MnMgTl₂F₆ (#225) was studied in ML-r²SCAN+U+rVV10, where its average electron effective mass equals 0.5 mₑ.

Within ML-r²SCAN+U, Sr₂SbAsRh₂O₁₂ (#163) is found to have an average electron effective mass of 12 mₑ.

Na2NbPN4 (I-4) was studied in ML-r²SCAN, where its average electron effective mass equals 1.3 mₑ.

Within ML-r²SCAN, Ag₂BaSiSeS₃ (#1) is found to have an average electron effective mass of 0.3 mₑ.

Within ML-r²SCAN+rVV10, Rb42Te15S7O3 (P-3m1) is found to have an average electron effective mass of 0.5 mₑ.

NiFr₂B₁₂SbH₁₃ (#1) was studied in ML-r²SCAN+rVV10, where its average electron effective mass equals 3 mₑ.

Within ML-HSE06 with spin-orbit coupling where it matters, over all directions, Ge₂N₃H (#36) is found to have an average electron effective mass of 0.3 mₑ.

Tl3Ce2USe6 (C2/m) was studied in ML-r²SCAN+rVV10, where its average electron effective mass equals 8 mₑ.

Y₂Te₂S (#20) was studied in ML-r²SCAN+rVV10, where its average electron effective mass equals 0.5 mₑ.

HoPbLiF₆ (#2) was studied in ML-r²SCAN, where its average electron effective mass equals 1.2 mₑ.

Within ML-r²SCAN+rVV10, PtZnSeO₆ (#163) is found to have an average electron effective mass of 0.5 mₑ.

Within ML-r²SCAN+rVV10, IrTa₆Br₁₀ (#2) is found to have an average electron effective mass of 8 mₑ.

Ag(HF2)2 (Fddd) was studied in ML-r²SCAN, where its average electron effective mass equals 15 mₑ.

Within ML-r²SCAN+rVV10, ZnPo₂H₈C₅O₆F₅ (#2) is found to have an average electron effective mass of 4 mₑ.

WPtHf₄S₁₀ (#9) was studied in ML-r²SCAN, where its average electron effective mass equals 1.0 mₑ.

ordered Cs₀.₈Rb₀.₂Au (#63) was studied in ML-r²SCAN, where its average electron effective mass equals 0.4 mₑ.

Within ML-r²SCAN, TcGd₃O₇ (#38) is found to have an average electron effective mass of 6 mₑ.

C₂₀H₂₀N₂O₈Zn (#2) was studied in ML-r²SCAN+rVV10, where its average electron effective mass equals 7 mₑ.

Within ML-r²SCAN+U, Na4Ni5(PO4)2(P2O7)2 (P21/c) is found to have an average electron effective mass of 32 mₑ.

Ba3InBiS6 (Cmc21) was studied in ML-r²SCAN+rVV10, where its average electron effective mass equals 0.6 mₑ.

Within ML-r²SCAN, CuAsTeSe (#14) is found to have an average electron effective mass of 0.5 mₑ.

Within ML-r²SCAN, BaAcTlInGaSe6 (P-1) is found to have an average electron effective mass of 0.7 mₑ.

Within ML-r²SCAN+rVV10, VCuAg₂Te₄ (#111) is found to have an average electron effective mass of 3 mₑ.

Within ML-r²SCAN+rVV10, V₂MgO₆ (#12) is found to have an average electron effective mass of 4 mₑ.